Estimates for ideal, clean interfaces

cubic YPt3(111) on top of tetragonal Ta2Si(112); estimated r2SCAN+rVV10; W_sep: 4.14 J m-2
cubic VN(100) on top of α-Pt2Si(112); estimated r2SCAN+rVV10; W_sep: 1.61 J m-2
rhombohedral Ba2PCl(0001) on top of cubic CdTe(111)A; estimated r2SCAN+rVV10; W_sep: 0.57 J m-2
orthorhombic Cr3C2(101) on top of tetragonal ZnGeAs2(101); estimated r2SCAN+rVV10 (remark: this method failed a lab check: work of separation); W_sep: 2.26 J m-2
cubic BaMoO3(111) on top of orthorhombic InGaN2(010) [wurtzite (10-10)]; estimated r2SCAN+rVV10 (remark: this method failed a lab check: work of separation); W_sep: 2.71 J m-2
tetragonal Ta2B(101) on top of hexagonal V2AlC(0001); estimated r2SCAN+rVV10; W_sep: 4.87 J m-2
Fm-3m TaC(100) on Pnnm RuSb2(110); estimated r2SCAN+rVV10 (remark: this method failed a lab check: work of separation); W_sep: 1.09 J m-2
CoSi2(110) (fluorite type) with an Al(111) overlayer; estimated r2SCAN+rVV10 (remark: this method has passed no lab check, and failed one on pairs that react); W_sep: 2.58 J m-2
orthorhombic Cr3C2(001) on top of tetragonal MoSi2(110); estimated r2SCAN+rVV10; W_sep: 4.47 J m-2
Td-WTe2(001) on top of cubic MgAg(111); estimated r2SCAN+rVV10; W_sep: 0.82 J m-2
monoclinic Nb6C5(021) on top of cubic LaSe(100); estimated r2SCAN+rVV10; W_sep: 1.65 J m-2
R-3m Ba2PCl(0001) on F-43m GaAs(111)A; estimated r2SCAN+rVV10; W_sep: 0.61 J m-2
Heusler Co2MnSn(100) on top of hexagonal LiPd(10-10); estimated r2SCAN+rVV10; W_sep: 3.59 J m-2
MgWO4(010) (wolframite type) with a Tl(0001) overlayer; estimated r2SCAN+rVV10 (remark: this method failed a lab check: a work of adhesion's change between two substrates); W_sep: 0.42 J m-2
I-4 Zr3Te(110) on Fm-3m Ag(100); estimated r2SCAN+rVV10; W_sep: 2.7 J m-2
tetragonal Pd4Se(100) on top of B2 TbMg(110); estimated r2SCAN+rVV10; W_sep: 3.8 J m-2